Machine-learning estimates, not calculations

Q: What does ML-r²SCAN+rVV10 give for α-Ti3SiC2(0001) deposited on cuprite Cu2O(111) (remark: this method failed a lab check: work of separation)?
A: The work of separation is 5.2 J m⁻².

Q: What does ML-r²SCAN+rVV10 give for rock-salt HgPo(100) deposited on rhombohedral CaCN2(01-12) (remark: this method failed a lab check: work of separation)?
A: The work of separation is 0.3 J m⁻².

Q: What does ML-r²SCAN+rVV10 give for C2/c Ba2ZnO3(010) on I-42d AgGaSe2(101)?
A: The work of separation is 0.7 J m⁻².

Q: What does ML-r²SCAN+rVV10 give for orthorhombic Ag3PS4(100) deposited on trigonal BeF2(10-11)?
A: The work of separation is 0.4 J m⁻².

Q: What does ML-r²SCAN+rVV10 give for orthorhombic YGe3(010) deposited on hexagonal Sc5Si3(10-10)?
A: The work of separation is 2.9 J m⁻².

Q: What does ML-r²SCAN+rVV10 give for L12 VIr3(111) deposited on hexagonal GaN(10-10) (remark: this method failed a lab check: work of separation)?
A: The work of separation is 2.7 J m⁻².

Task: estimate the ML-r²SCAN+rVV10 result for Pm-3m NbRh3(100) on Fm-3m NiSi2(111).
Answer: work of separation 4.3 J m⁻²

Q: What does ML-r²SCAN+rVV10 give for Cu(001) deposited on WSi2(001) (molybdenum disilicide type) (remark: this method has passed no lab check, and failed one on pairs that react)?
A: The work of separation is 3.4 J m⁻².

Q: What does ML-r²SCAN+rVV10 give for Sn(100) deposited on Ti2N(101) (anti-rutile type) (remark: this method has passed no lab check, and failed one on pairs that react)?
A: The work of separation is 2.5 J m⁻².

Task: estimate the ML-r²SCAN+rVV10 result for cubic LaSb(100) deposited on hexagonal Re(0001).
Answer: work of separation 2.4 J m⁻²

Task: estimate the ML-r²SCAN+rVV10 result for hexagonal GaN(10-10) deposited on monoclinic HgCdO2(100).
Answer: work of separation 1.1 J m⁻²

Q: What does ML-r²SCAN+rVV10 give for Pm-3n W(110) on P-6m2 WN(0001)?
A: The work of separation is 6.6 J m⁻².